Output of a DFT surrogate for materials that may not exist.

Calculations on CsAl(CO3)2 (R-3, no. 148) with ML-r2SCAN yield an electron mass (along c) of 2.5 m_e. Calculations on AcBiOSe2 (P4/nmm) with ML-r2SCAN+rVV10 yield an electron mass (along c) of 17 m_e. Calculations on BiHP4O12 (P-1, no. 2) with ML-r2SCAN yield an electron mass (along c) of 2.0 m_e. With ML-r2SCAN, we obtain for La3RbOs2O8 (P-3m1, no. 164) an electron mass (along c) of 10 m_e. With ML-r2SCAN, we obtain for Pb3Ga3SbGe2O14 (P321, no. 150) an electron mass (along c) of 0.4 m_e. With ML-r2SCAN+rVV10, we obtain for Cs2BaThSe4 (P2/m, no. 10) an electron mass (along c) of 0.6 m_e. With ML-r2SCAN, we obtain for C3O6N8 (R-3, no. 148) an electron mass (along c) of 13 m_e. With ML-r2SCAN+U+rVV10, we obtain for K3Fe2Br9 (P-3m1, no. 164) an electron mass (along c) of 7 m_e. Calculations on Rb10AlAu8I2Br (P21/m) with ML-r2SCAN yield an electron mass (along c) of 0.6 m_e. With ML-r2SCAN, we obtain for Ca2Sn3GeS2O14 (P-1, no. 2) an electron mass (along c) of 1.3 m_e. With ML-r2SCAN+rVV10, we obtain for Ru(SeO3)2 (P-3m1, no. 164) an electron mass (along c) of 12 m_e. Calculations on CoPtNbO6 (P42nm) with ML-r2SCAN+U yield an electron mass (along c) of 1.1 m_e. Calculations on KCrW2O8 (P-3m1, no. 164) with ML-r2SCAN+U yield an electron mass (along c) of 15 m_e. With ML-r2SCAN, we obtain for TlTiMoO5F (Ima2, no. 46) an electron mass (along c) of 3 m_e. Calculations on RaMg2Ga4As4P2 (I4/mmm) with ML-r2SCAN+rVV10 yield an electron mass (along c) of 0.8 m_e. Calculations on YAg3S3 (R-3, no. 148) with ML-r2SCAN+rVV10 yield an electron mass (along c) of 0.27 m_e. With ML-r2SCAN+rVV10, we obtain for CeTlTeO (P21/c, no. 14) an electron mass (along c) of 3 m_e. Calculations on InGaB8Se14 (Pmn21, no. 31) with ML-r2SCAN+rVV10 yield an electron mass (along c) of 1.1 m_e. Calculations on SrAl4O7 (C2/c, no. 15) with ML-r2SCAN+rVV10 yield an electron mass (along c) of 0.4 m_e. Calculations on Ga5Sn5I9Cl6 (I-4, no. 82) with ML-r2SCAN+rVV10 yield an electron mass (along c) of 1.2 m_e. Calculations on TlAgCa2Br6 (R3) with ML-r2SCAN+rVV10 yield an electron mass (along c) of 0.6 m_e. With ML-r2SCAN+rVV10, we obtain for C11H11YbVO5 (P-1) an electron mass (along c) of 22 m_e. Calculations on RbY2V3Au2I10Br6 (R-3, no. 148) with ML-r2SCAN+U+rVV10 yield an electron mass (along c) of 4 m_e. Calculations on BaMg2Al2N4 (Cm, no. 8) with ML-r2SCAN yield an electron mass (along c) of 1.1 m_e. With ML-r2SCAN+rVV10, we obtain for Cs2CuTaS4 (Fddd) an electron mass (along c) of 8 m_e. Calculations on CsLuSe2 (R-3m) with ML-r2SCAN+rVV10 yield an electron mass (along c) of 0.5 m_e. Calculations on Fr2Cd7At2I12Br4 (P-31c, no. 163) with ML-r2SCAN+rVV10 yield an electron mass (along c) of 0.6 m_e. With ML-r2SCAN+U, we obtain for KCuNiF5 (Imma, no. 74) an electron mass (along c) of 12 m_e. Calculations on ZrV(PO4)3 (R3c) with ML-r2SCAN+U yield an electron mass (along c) of 4 m_e. With ML-r2SCAN+rVV10, we obtain for Tl2NpI2Br4 (I4/mmm, no. 139) an electron mass (along c) of 11 m_e. Calculations on Li2SeI3F (Cmmm, no. 65) with ML-r2SCAN+U+rVV10 yield an electron mass (along c) of 1.2 m_e. With ML-r2SCAN, we obtain for Rb2Zr(VO3)6 (R-3, no. 148) an electron mass (along c) of 6 m_e.